ML-r2SCAN meta-GGA gives monoclinic BaCaUZnO6 in P21/m a conduction-band effective mass of 29 m0.